Machine-learning estimates, not calculations

Within ML-HSE06, the first-neighbour pair formed by Ag substituting for Si and interstitial O in 4H-SiC (P63mc) (remark: shallow levels aren't counted) is found to have a thermodynamic 0/-1 level above the valence band of 0.99 eV.

Within ML-predicted HSE06, a complex of lithium substituting for hafnium and lutetium in place of one hafnium atom in monoclinic HfO2 is found to have a binding energy (positive if they attract) (Li_Hf(-1) + Lu_Hf(-1) → Li_Hf–Lu_Hf(-2)) of 0.22 eV.